Surrogate-model predictions

I41md NbAs(103) on P21/m HfS3(001) by ML-estimated r2SCAN+rVV10 (remark: this method failed a lab check: work of separation) → interface separation energy 0.67 J m-2
BaPd(010) [Cmcm]/NbB(111) [Cmcm] interface by ML-estimated r2SCAN+rVV10 → interface separation energy 1.53 J m-2
CaZrO3(100) [Pnma]/MnSe(100) [Fm-3m] interface by ML-estimated r2SCAN+rVV10 → interface separation energy 1.15 J m-2
Ti2InN(0001) [P6_3/mmc]/Bi2SiO5(100) [Cmc2_1] interface by ML-estimated r2SCAN+rVV10 (remark: this method failed a lab check: work of separation) → interface separation energy 5.1 J m-2
LiZnP(110) [F-43m]/AlInAs2(100) [P-4m2] [zincblende (110)] interface by ML-estimated r2SCAN+rVV10 → interface separation energy 1.61 J m-2
Re(10-11) [P6_3/mmc]/ErMg(111) [Pm-3m] interface by ML-estimated r2SCAN+rVV10 → interface separation energy 3.57 J m-2
PtSi(100) [Pnma]/Na(100) [Im-3m] interface by ML-estimated r2SCAN+rVV10 → interface separation energy 1.67 J m-2
Pa-3 PdAs2(110) on F-43m ZnTe(110) by ML-estimated r2SCAN+rVV10 (remark: this method failed a lab check: work of separation) → interface separation energy 0.97 J m-2
Nb5Te4(110) [I4/m]/TbZn(100) [Pm-3m] interface by ML-estimated r2SCAN+rVV10 → interface separation energy 1.91 J m-2
Al(111) [Fm-3m]/ZnWO4(010) [P2/c] interface by ML-estimated r2SCAN+rVV10 (remark: this method failed a lab check: work of separation) → interface separation energy 0.92 J m-2
MgAu(110) [Pm-3m]/Cu6Sn5(001) [C2/c] interface by ML-estimated r2SCAN+rVV10 → interface separation energy 1.74 J m-2
CuAl2(101) [I4/mcm]/Mg(10-11) [P6_3/mmc] interface by ML-estimated r2SCAN+rVV10 → interface separation energy 1.79 J m-2
Ta4AlC3(0001) [P6_3/mmc]/Ba3Nb2O8(01-12) [R-3m] interface by ML-estimated r2SCAN+rVV10 (remark: this method failed a lab check: work of separation) → interface separation energy 1.18 J m-2
GdScO3(100) [Pnma]/NdS2(010) [P2_1/c] interface by ML-estimated r2SCAN+rVV10 → interface separation energy 1.11 J m-2
Pt3Si(10-1) [C2/m]/GaAs(110) [F-43m] interface by ML-estimated r2SCAN+rVV10 (remark: this method failed a lab check: work of separation) → interface separation energy 1.82 J m-2
LaRu2(110) [Fd-3m]/Bi2In4S9(100) [P2_1/m] interface by ML-estimated r2SCAN+rVV10 (remark: this method failed a lab check: work of separation) → interface separation energy 1.65 J m-2
Ca(100) [Fm-3m]/Pd(110) [Fm-3m] interface by ML-estimated r2SCAN+rVV10 → interface separation energy 3.79 J m-2
Pt2Si3(0001) [P6_3/mmc]/Sn(101) [I4_1/amd] interface by ML-estimated r2SCAN+rVV10 → interface separation energy 1.87 J m-2
Ni3Ge(100) [Pm-3m]/MgV2O6(001) [C2/m] interface by ML-estimated r2SCAN+rVV10 (remark: this method failed a lab check: work of separation) → interface separation energy 1.76 J m-2
TaN(10-10) [P-62m]/Sc2Si2O7(110) [C2/m] interface by ML-estimated r2SCAN+rVV10 (remark: this method failed a lab check: work of separation) → interface separation energy 2.48 J m-2
PtSe2(0001) [P-3m1]/WB(112) [I4_1/amd] interface by ML-estimated r2SCAN+rVV10 → interface separation energy 1.15 J m-2
NbSb2(10-1) [C2/m]/LaZn5(11-21) [P6/mmm] interface by ML-estimated r2SCAN+rVV10 → interface separation energy 1.64 J m-2
Mo2N(001) [I4_1/amd]/HoTe(100) [Fm-3m] interface by ML-estimated r2SCAN+rVV10 → interface separation energy 2.34 J m-2
P63/mmc AuSn(10-11) on I-4 BAsO4(100) by ML-estimated r2SCAN+rVV10 (remark: this method failed a lab check: work of separation) → interface separation energy 0.54 J m-2
Cmcm Nb2B3(010) on P42/mnm RuO2(101) by ML-estimated r2SCAN+rVV10 → interface separation energy 4.33 J m-2
LuIr2(100) [Fd-3m]/TaTe2(20-1) [C2/m] interface by ML-estimated r2SCAN+rVV10 → interface separation energy 1.68 J m-2
P42/mnm ZnF2(100) on Fm-3m PbTe(110) by ML-estimated r2SCAN+rVV10 → interface separation energy 0.66 J m-2
Nb3B2(100) [P4/mbm]/NbN(10-10) [P-6m2] interface by ML-estimated r2SCAN+rVV10 → interface separation energy 3.44 J m-2
TiAl(101)/Nb-terminated Nb2AlC(0001) interface by ML-estimated r2SCAN+rVV10 (remark: this method has passed no lab check, and failed one on pairs that react) → work of interfacial separation per unit area 4.4 J m-2
Ba3SnO(111) [Pm-3m]/Si(111) [Fd-3m] interface by ML-estimated r2SCAN+rVV10 (remark: this method failed a lab check: work of separation) → interface separation energy 2.26 J m-2
Im-3m W(111) on Fd-3m HfW2(100) by ML-estimated r2SCAN+rVV10 → interface separation energy 5.77 J m-2
Li(100) [Im-3m]/RhSi(100) [P2_13] interface by ML-estimated r2SCAN+rVV10 → interface separation energy 2.15 J m-2